Surrogate-model predictions

- Ti (0001) (P6₃/mmc) with a Pd₂₀Te₇ (112̄0) (R3̄) overlayer: estimated r2SCAN+rVV10 separation work 4.14 J/m²
- Ti₃Al (0001) (P6₃/mmc) with a V (110) (Im3̄m) overlayer: estimated r2SCAN+rVV10 separation work 4.73 J/m²
- TiN (100) (Fm3̄m) with a V₃B₄ (110) (Immm) overlayer: estimated r2SCAN+rVV10 separation work 3.77 J/m²
- YPt₃ (111) (Pm3̄m) with a Ni₂In₃ (101̄0) (P3̄m1) overlayer: estimated r2SCAN+rVV10 separation work 2.77 J/m²
- LiF (100) (Fm3̄m) with a ZrGe (010) (Pnma) overlayer: estimated r2SCAN+rVV10 (remark: this method failed a lab check: work of separation) separation work 0.53 J/m²
- InSe (0001) (P6₃/mmc) with a Ta₅N₆ (0001) (P6₃/mcm) overlayer: estimated r2SCAN+rVV10 (remark: this method failed a lab check: work of separation) separation work 1.42 J/m²
- Cu₃Au (110) (Pm3̄m) with a MnBi (101̄0) (P6₃/mmc) overlayer: estimated r2SCAN+rVV10 separation work 1.65 J/m²
- Fm-3m ZrB12(100) on Im-3m Ta(100): estimated r2SCAN+rVV10 separation work 5.49 J/m²
- Si₂CN₄ (100) (Aea2) with a ZrCoBi (110) (F4̄3m) overlayer: estimated r2SCAN+rVV10 separation work 1.44 J/m²
- Ccce AuSn4(001) on Fd-3m Si(111): estimated r2SCAN+rVV10 (remark: this method failed a lab check: work of separation) separation work 2.01 J/m²
- Si₂N₂O (010) (Cmc2₁) with a NaNO₃ (0001) (R3̄c) overlayer: estimated r2SCAN+rVV10 separation work 1.09 J/m²
- Fm-3m HoTe(100) on Pm-3m ZrRu(100): estimated r2SCAN+rVV10 separation work 2.6 J/m²
- Ca₃WO₆ (101̄) (P2₁/c) with a NaInSe₂ (112̄0) (R3̄m) overlayer: estimated r2SCAN+rVV10 separation work 1.1 J/m²
- Y₂C (0001) (R3̄m) with a CuTe (001) (Pmmn) overlayer: estimated r2SCAN+rVV10 separation work 2.12 J/m²
- P63/mmc Ti(10-10) on Pm-3m ZrRh3(100): estimated r2SCAN+rVV10 separation work 5.67 J/m²
- Ti₅Si₄ (100) (P4₁2₁2) with a Nb (100) (Im3̄m) overlayer: estimated r2SCAN+rVV10 separation work 4.21 J/m²